Estimated by a model fitted to DFT

formula; space group; case; theory; migration barrier [eV]
4H-SiC; -; diffusion of silicon-site arsenic via silicon vacancies, charge state 0; ML-predicted DFT (r2SCAN); 4.61
ZnTe; F-43m; Ru migration by the interstitial mechanism, zinc-blende, charge 0; estimated DFT (r2SCAN); 0.88
SiGe; F-43m; Al migration by the interstitial mechanism, ordered zinc-blende, charge -1; ML-estimated hybrid DFT (HSE06); 1.17
MgO; Fm-3m; P migration by the interstitial mechanism, rock-salt, charge +1; ML-DFT (r2SCAN); 1.46
InP; F-43m; Sr migration by the interstitial mechanism, zinc-blende, charge +2; ML-predicted DFT (r2SCAN); 1.34
MoS2; P63/mmc; vanadium migration by the interstitial mechanism, bulk 2H, charge +2; ML-DFT (r2SCAN); 1.41
zincblende GaP; -; interstitial tungsten diffusion, charge state +1; ML-hybrid DFT (HSE06); 1.41
bulk 2H-WSe2; -; interstitial hafnium diffusion, charge state +2; ML-estimated DFT (r2SCAN); 1.8
fluorite-type CaF2; -; interstitial palladium diffusion, charge state +1; ML-DFT (r2SCAN); 1.68
tetragonal SnO; -; interstitial copper diffusion, charge state +2; ML-hybrid DFT (HSE06); 0.53
hexagonal La2O3; -; interstitial silver diffusion, charge state 0; ML-estimated DFT (r2SCAN); 0.82
bixbyite Sc2O3; -; diffusion of scandium-site beryllium via scandium vacancies, charge state -4; surrogate DFT (r2SCAN); 1.98
CdTe; F-43m; S migration by the interstitial mechanism, zinc-blende, charge -2; ML-DFT (r2SCAN); 1.07
zincblende AlAs; -; interstitial zirconium diffusion, charge state +2; estimated DFT (r2SCAN); 1.81
wurtzite BeO; -; diffusion of beryllium-site tungsten via beryllium vacancies, charge state +2; ML-estimated DFT (r2SCAN); 2.98
zincblende ZnS; -; diffusion of zinc-site beryllium via zinc vacancies, charge state -2; ML-estimated DFT (r2SCAN); 1.54